Estimates, from a fitted model

# ML-estimated Debye temperature [K]; ML-estimated room-temperature thermal conductivity [W/(m K)]; ML-estimated bulk modulus [GPa]
TbCu3Ru4O12 is 478, 5.3, 228
Eu3Ga4 (Pnnm) is 222, 3.1, 41.8
KLiBi is 164, 1.6, 19.7
SrNi18Sb6P is 309, 12, 143
P0.99As0.01F5 is 196, 1.9, 7.2
SrCaY2O5 is 473, 2.0, 117
ScAg3 is 249, 54, 94
Ir0.58Ti0.09Zn0.27S2 is 312, 8, 102
CuSi3Ir is 367, 21, 155
TaAlO2 is 520, 21, 233
GdCrCO6 is 386, 3.1, 92
Be13Y is 1009, 59, 115
MnCoBi3 is 116, 5.2, 42.1
Mg(CoS2)2 (Pnma, No. 62) is 393, 4.7, 92
SiB2Se5 is 198, 4.6, 19.8
Ce3Nb2Si6Ni6 is 380, 7.3, 132
ScGa4As12 is 302, 2.3, 59
Nb0.7Hf0.3 is 193, 16, 142
DyRu3Si2 is 421, 16, 192
In1.862Al0.038Mo6Se6 is 196, 2.2, 37.3
KB15 is 1111, 57, 163
Ca2CuTe0.9W0.1O6 is 469, 2.8, 132
chromium diarsenide is 431, 6.4, 121
SiW3 is 435, 35, 303